Rough figures, taken from calculations and perturbed at random

Crystal; System; Functional; Transition level above valence band (-2/-4) [eV]
bixbyite Sc2O3; V_Sc-H_i pair; approximate HSE06; 5.65